Estimated by a model fitted to DFT

Within ML-predicted HSE06, Mg on Al's site next to Re on Al's site in α-Al2O3 is found to have a complex binding energy for total charge 0 of 0.54 eV.
Within ML-estimated HSE06, a nearest-neighbor pair of interstitial oxygen and a Na_i interstitial in ferroelectric orthorhombic HfO2 is found to have an energy lowering upon pairing, Na_i(+1) + O_i(0) → Na_i–O_i(+1) of 0.17 eV.
Within ML-predicted HSE06, a defect pair of a vanadium substitutional on silicon and a vanadium substitutional on carbon in 3C-SiC [No. 216] is found to have a binding energy (positive if they attract) (vanadium_C(+2) + vanadium_Si(+1) → vanadium_C–vanadium_Si(+3)) of 0.33 eV.
A complex of the Ga vacancy and a Ga vacancy in β-Ga2O3 was studied in surrogate HSE06, where its binding energy (positive if they attract) (v_Ga(-2) + v_Ga(-2) → v_Ga–v_Ga(-4)) equals -0.24 eV.
Ag in place of one Si atom paired with Lu substituting for Si in α-quartz SiO2 [P3221] was studied in ML-HSE06, where its energy gain upon Ag_Si(0) + Lu_Si(0) → Ag_Si–Lu_Si(0) equals 1.69 eV.
Al substituting for Zr paired with Li at a Zr site in monoclinic ZrO2 was studied in surrogate HSE06, where its defect-pair binding energy for Al_Zr(-1) + Li_Zr(-3) → Al_Zr–Li_Zr(-4) equals -0.09 eV.
An extra Li atom between lattice sites and Be at an interstitial site side by side in silicon was studied in ML-HSE06, where its binding energy (positive if they attract) (Be_i(0) + Li_i(+1) → Be_i–Li_i(+1)) equals 0.45 eV.
The first-neighbour pair formed by C substituting for N and Si at a site normally held by N in wurtzite GaN [P63mc] was studied in surrogate HSE06, where its fixed-charge binding energy for C_N(-1) + Si_N(-1) → C_N–Si_N(-2) equals -0.37 eV.
A complex of substitutional Sb on the Ge sublattice and a Co interstitial in SiGe, ordered as zinc blende (the real alloy is random) was studied in surrogate HSE06, where its binding energy of the neutral pair equals 0.17 eV.
The La_Sn-Nb_Sn pair in rutile SnO2 was studied in ML-predicted HSE06, where its complex binding energy with E_F at the conduction band's bottom equals 0.8 eV.
Within ML-estimated HSE06, Be on Ga's site next to Te on O's site in InGaZnO4 [P2/m] (an ordered alloy) is found to have a fixed-charge binding energy (q = 0) of 1.45 eV.